Estimated by a model fitted to DFT

Within ML-predicted HSE06, a complex of F replacing an O atom and Si on the Be site in wurtzite BeO is found to have a binding energy (positive if they attract) (F_O(-1) + Si_Be(-2) → F_O–Si_Be(-3)) of 2.88 eV.
Within ML-predicted HSE06, the 1NN complex of the F_i defect with Nb on the Ga sublattice in wurtzite GaN [P63mc] (remark: shallow levels aren't counted) is found to have a transition level above valence band (+1/0) of 2.47 eV.
The Ga-on-Al substitution and substitutional Ag on the Al site side by side in wurtzite AlN was studied in surrogate HSE06, where its binding energy of the pair in charge state +1 equals 0.03 eV.
Within ML-HSE06, La on Zr's site next to Sr on Zr's site in ZrSiO4 [I41/amd] (remark: shallow levels aren't counted) is found to have a transition level above valence band (+1/0) of 0.14 eV.
Diffusing F interstitials in Nb (bcc) was studied in ML-r2SCAN, where its migration energy equals 0.74 eV.
Within ML-predicted HSE06, substitutional C on the Hf site and an interstitial H atom on neighbouring sites in monoclinic HfO2 [P21/c] (remark: shallow levels aren't counted) is found to have a location of ε(+2/+1) above the valence band edge of 0.41 eV.
Within ML-HSE06, a hydrogen atom at an interstitial site beside a bromine atom occupying an oxygen site in α-quartz GeO2 is found to have a charge-neutral pair binding energy of 2.34 eV.
Within ML-predicted HSE06, the B_Zr-Ge_Zr pair in monoclinic ZrO2 [P21/c] is found to have an energy lowering upon pairing, B_Zr(+1) + Ge_Zr(0) → B_Zr–Ge_Zr(+1) of 0.8 eV.
Within ML-estimated HSE06, the 1NN complex of one Si atom in place of a host Ti atom with Se on the O sublattice in rutile TiO2 is found to have a binding energy associated with Se_O(0) + Si_Ti(0) → Se_O–Si_Ti(0) of 0.3 eV.
Within surrogate HSE06, a complex of a single O atom replacing As and Cl on the As sublattice at nearest-neighbour separation in In0.5Ga0.5As, with In and Ga in alternate (001) planes (the real alloy is mostly random) is found to have a binding energy (positive if they attract) (Fermi level at the valence band's top) of -0.25 eV.
The Sc_La substitutional defect and interstitial Na on neighbouring sites in hexagonal La2O3 was studied in surrogate HSE06 (remark: shallow levels aren't counted), where its 0/-1 transition level relative to the CBM (downward) equals 0.14 eV.
The -2 state of Ru_Si bound to a nearest-neighbour Si vacancy in SiC [P63mc] (4H) was studied in ML-estimated r2SCAN, where its migration barrier equals 3.69 eV.
Within ML-HSE06, interstitial Cr paired with a F atom at an interstitial site in bixbyite In2O3 is found to have an energy released by the reaction Cr_i(+1) + F_i(-1) → Cr_i–F_i(0) of 0.69 eV.
Within ML-estimated r2SCAN, H migration by the interstitial mechanism in WSe2 [P63/mmc] (bulk 2H, charge -1) is found to have a migration enthalpy of 0.9 eV.
Within ML-predicted HSE06, F on the O sublattice next to substitutional Mo on the Ga site in β-Ga2O3 (remark: shallow levels aren't counted) is found to have a +3/+2 level relative to the VBM of 1.62 eV.
Interstitial Co diffusion in Si [Fd-3m] (diamond-cubic, charge +2) was studied in surrogate r2SCAN, where its rate-limiting migration barrier equals 0.62 eV.
C_int in charge state -2 in SnO2 (rutile) was studied in ML-estimated r2SCAN, where its migration enthalpy equals 1.56 eV.
The interstitial Pt atom [0] in Sc2O3 [Ia-3] (bixbyite) was studied in surrogate HSE06, where its rate-limiting migration barrier equals 1.5 eV.
The F interstitial paired with a single F interstitial at nearest-neighbour distance in cuprite Cu2O was studied in ML-estimated HSE06, where its fixed-charge binding energy for F_i(0) + F_i(0) → F_i–F_i(0) equals 1.9 eV.
Ti on W's site next to interstitial Cu in 2H-WS2 [P63/mmc] was studied in ML-predicted HSE06 (remark: shallow levels aren't counted), where its ε(0/-1) − E_V equals 0.18 eV.
I interstitial with charge -1 in InP [F-43m] (zinc-blende) was studied in ML-r2SCAN, where its energy barrier for diffusion (excluding formation) equals 0.87 eV.
Within ML-predicted r2SCAN, Na interstitial in charge state +1 in zinc-blende GaP is found to have a migration barrier of 1.03 eV.
Hf at a Si site paired with Se substituting for O in α-quartz SiO2 was studied in surrogate HSE06, where its binding energy with pair and constituents neutral equals 0.08 eV.
Within ML-HSE06, a complex of Sc at an In site and a F_i interstitial in InGaZnO4 [P2/m] (an ordered alloy) is found to have a charge-conserving binding energy for Sc_In(0) + F_i(+1) → Sc_In–F_i(+1) of 0.38 eV.
A complex of interstitial Co and interstitial O at nearest-neighbour separation in zinc-blende AlAs [F-43m] was studied in estimated HSE06, where its binding energy for Co_i(+1) + O_i(0) → Co_i–O_i(+1) equals 0.25 eV.
Substitutional O on the Ge site paired with one B atom in place of a host Ge atom at nearest-neighbour distance in germanium was studied in surrogate HSE06, where its equilibrium binding energy at the valence band's top equals 0.59 eV.
The N-on-O substitution with the Si-on-Al substitution as its nearest neighbour in rhombohedral LaAlO3 [R-3c] was studied in ML-HSE06, where its binding energy (positive if they attract) (N_O(+4) + Si_Al(+1) → N_O–Si_Al(+5)) equals -0.51 eV.
Within ML-HSE06, Y on the Mo sublattice next to the W_Mo substitutional defect in bulk 2H-MoS2 (remark: shallow levels aren't counted) is found to have a E(-1/-2) − E_VBM of 0.66 eV.
La occupying one Mg site as a nearest neighbour of one Al atom in place of a host Mg atom in rock-salt MgO was studied in surrogate HSE06 (remark: shallow levels aren't counted), where its ε(+2/+1) − E_V equals 6.27 eV.
Within surrogate HSE06, a complex of La replacing a Ga atom and Zn at a Ga site in zinc-blende GaSb (remark: shallow levels aren't counted) is found to have a transition level below conduction band (0/-1) of 0.69 eV.
Mobile interstitial Fe with charge 0 in Al2O3 [R-3c] (corundum) was studied in surrogate HSE06, where its migration barrier equals 2.11 eV.
Gallium at a silicon site next to interstitial beryllium in SiGe, ordered as zinc blende (the real alloy is random) was studied in ML-estimated HSE06, where its equilibrium binding energy at the valence band's top equals 0.89 eV.